Estimated by a model fitted to DFT

I4/mmm TiH2(101) on P4/nmm TaMoN(001) was studied in ML-predicted r²SCAN+rVV10, where its work of separation per unit area equals 1.51 J m-2.